Crystal	Space group	System	Method	Remark	Result
Na3ReTc2O12	I41/a	at 300 K	ML-r2SCAN	-	isotopically pure lattice thermal conductivity 0.7 W/(m K)
ordered Sr<sub>6</sub>Ga<sub>1.5</sub>Al<sub>0.5</sub>SeO<sub>12</sub>	Cmmm	-	ML-r2SCAN+rVV10	-	bulk modulus 122 GPa
Li<sub>2</sub>S(110) [Fm-3m]/InGaSb<sub>2</sub>(112) [P-4m2] [zincblende (110)] junction	-	-	ML-r2SCAN+rVV10	this method failed a lab check	work of separation 0.5 J/m²
CaAl2P2Te	R3m	Al vacancy, in the growth that favours it most	ML-r2SCAN+rVV10 with HSE06 band edges	further charges may be stable	formation energy with Fermi level in mid gap 1.9 eV
MnO<sub>2</sub>(101) [P4<sub>2</sub>/mnm]/GaSb(111)A [F-43m] junction	-	-	ML-r2SCAN+rVV10	this method failed a lab check	work of separation 1.7 J/m²
melt-quenched amorphous SiBaTiON (21 at.% Si, 11.7 at.% Ba, 6.2 at.% Ti, 51.4 at.% O and 9.8 at.% N)	-	-	ML-r2SCAN+rVV10	a learned potential made the glass	Young's modulus 69 GPa
Al<sub>8</sub>Rh<sub>2</sub>Nd	Pbam	-	ML-r2SCAN	-	formation energy -0.7 eV/atom
PuLaK<sub>2</sub>Te<sub>4</sub>	P2/m	-	ML-r2SCAN+rVV10	-	mean electron effective mass 15 m_e
melt-quenched amorphous Zr-P (46 at.% P, balance Zr, density 2.449 g/cm³)	-	-	ML-r2SCAN	a learned potential made the glass	static dielectric constant 18
SiN	Cmc2<sub>1</sub>	-	ML-r2SCAN	-	estimated band gap 2.1 eV
GaNi<sub>2</sub>Ca<sub>2</sub>C	Immm	-	ML-r2SCAN	-	shear modulus 37 GPa
Ni<sub>2</sub>B contact on 3C-SiC(110)	-	-	ML-r2SCAN with HSE06 band edges	this method failed a lab check	electron barrier 0.6 eV
V2Ru3In	P4/mmm	(112) surface	ML-r2SCAN	-	surface energy 2.1 J/m2
TaTe<sub>2</sub>Cl<sub>6</sub> (100)	P-1	-	ML-r2SCAN+rVV10	-	surface energy 0.1 J/m2
PdOsS<sub>3</sub>	P4/m	-	ML-r2SCAN+rVV10	-	formation energy -0.3 eV/atom
SnY<sub>4</sub>O<sub>4</sub>Se<sub>4</sub> (20-1)	C2/m	from the bulk band edges	ML-HSE06	-	ionization energy 5.9 eV
MgTc2B6	R-3m	(10-17) surface	ML-PBEsol	-	surface energy 2.5 J/m2
SrSi<sub>2</sub>O<sub>2</sub>N<sub>2</sub> (110)	Pbcn	from the bulk band edges	ML-r2SCAN	-	ionization energy 5.8 eV
SnNiF<sub>6</sub>	R-3	at 300 K	ML-r2SCAN+U	-	isotopically pure lattice thermal conductivity 8 W/(m K)
melt-quenched amorphous hafnium silicon lanthanum oxide (Hf<sub>0.76</sub>Si<sub>0.18</sub>La<sub>0.06</sub>O<sub>1.97</sub>)	-	-	ML-r2SCAN+rVV10	a learned potential made the glass	Young's modulus 126 GPa
Se solute in Ag at 650 K	-	-	ML-r2SCAN	-	free energy of segregation to grain boundaries -0.3 eV
Ir solute in Ti at 650 K	-	-	ML-r2SCAN	-	free energy of segregation to grain boundaries -0.5 eV
ScLaBaS<sub>4</sub>	I4mm	-	ML-r2SCAN	-	hole mass 0.9 m_e
MgSrBaO<sub>3</sub>	C2/m	-	ML-r2SCAN	-	static dielectric constant 17